{"formula": "amorphous Si41Te50Se9", "xc": "ML-HSE06 hybrid DFT", "remark": "a learned potential made the glass", "predicted gap without tail states [eV]": 1.90}
{"formula": "amorphous Co60Al21Mg19 oxynitride with 5% N", "xc": "ML-r2SCAN+rVV10", "remark": "a learned potential made the glass", "density [g/cm³]": 4.47}
{"formula": "MgSnO3", "sg": "Pbca", "case": "(001) surface, from the bulk band edges", "xc": "ML-HSE06 hybrid DFT", "ionization energy [eV]": 8.20}
{"formula": "ordered Mg0.375Cd0.375Hg0.25F2", "sg": "P-1", "xc": "ML-r2SCAN meta-GGA", "bulk modulus [GPa]": 89}
{"formula": "tetragonal InGaAs2 (100) [zincblende (110)] with a hexagonal TaB2 (10-12) overlayer", "xc": "ML-r2SCAN+rVV10", "remark": "this method failed a lab check", "work of separation [J/m²]": 2.24}
{"formula": "amorphous Sb35Ge11Se45Te9", "xc": "ML-r2SCAN+rVV10", "remark": "a learned potential made the glass", "density [g/cm³]": 5.22}
{"formula": "Ta5Ga5Ru6C", "sg": "I4/mmm", "xc": "ML-r2SCAN meta-GGA", "energy of formation [eV/atom]": -0.51}
{"formula": "a-Y-Te-Al-O-N (cation ratio Y:Te:Al = 47:37:16, N/(N+O) = 0.15)", "xc": "ML-HSE06 hybrid DFT", "remark": "a learned potential made the glass", "predicted gap with tail states [eV]": 3.51}
{"formula": "La3MnCu4Ir4S16", "sg": "Cm", "xc": "ML-vdW-DF3-opt2", "predicted band gap [eV]": 0.00}
{"formula": "a-Hf-Ge-Sc-O-N (cation ratio Hf:Ge:Sc = 62:32:6, N/(N+O) = 0.12)", "xc": "ML-r2SCAN+rVV10", "remark": "a learned potential made the glass", "formation energy [eV/atom]": -2.87}
{"formula": "MgZn5In3Ta3N12", "sg": "Pc", "xc": "ML-DD-r2SCANH with spin-orbit coupling", "predicted band gap [eV]": 3.27}
{"formula": "AsPO5", "sg": "P41212", "case": "(100) face", "xc": "ML-r2SCAN meta-GGA", "ionization energy [eV]": 9.39}